Note: every value here is a machine-learned estimate of the named method's result; none was calculated or measured. Some random noise has been added.

In the case of the Cu_i defect and the Li-on-Ge substitution on neighbouring sites in germanium, the binding energy (drop in energy from two distant neutral defects to one neutral pair) from ML-HSE06 is 1.6 eV.
Based on ML-HSE06, the interstitial detachment energy (cost of moving the added interstitial far from the cluster, all species neutral) for the H interstitial added to the Ga4V cluster in Ge (Fd-3m) is estimated at about 2.1 eV.
The ML-HSE06 value of the association energy (energy released on pairing, with all species neutral) for the nearest-neighbour pair of S on the Si sublattice and an interstitial B atom in SiGe is 2.73 eV.
Within the ML-HSE06 approximation, the binding energy (drop in energy from two distant neutral defects to one neutral pair) for the Ag interstitial as a nearest neighbour of interstitial B in Si (Fd-3m) takes the value 0.86 eV.
